Provenance: each value below was estimated by a machine-learned model emulating the named method, and none was calculated or measured. Some random noise has been added.

Surrogate r2SCAN predicts the interface segregation energy for the Pt_i defect placed at the Lu3Si5 (AlB2 type with ordered vacancies)-on-Ge(001) interface (remark: an idealized interface) to be -3.57 eV.
In this work, the segregation energy (dopant energy at the best interface site minus that inside the semiconductor) for the W interstitial in the interfacial region of PtSi/SiGe(110) (remark: an idealized interface) at the surrogate r2SCAN level is about -1.7 eV.
The segregation energy per atom (most stable interface position minus a position inside the semiconductor) that surrogate r2SCAN assigns to the S_Si substitutional defect at the Si(111) face beneath a layer of YGe (remark: an idealized interface) is about -2.06 eV.
Density functional theory with surrogate r2SCAN puts the energy of segregation (dopant at the optimal interface site minus dopant in the semiconductor) for the Li_i defect in the interfacial region of Sn/Si(110) (remark: an idealized interface) at -0.4 eV.
